# Approximate values from a learned model (not simulated directly)

orthorhombic Mg2AgSn3 in Pmm2 / ML-DFT (r2SCAN) / formation energy from the elements: 0.00 eV per atom
rhombohedral GeSb2S4 in R3m, Ge–Sb antisite pair, charge: 0 / ML-r²SCAN+rVV10 / formation energy of a pair of neighbouring anti-site defects: -0.13 eV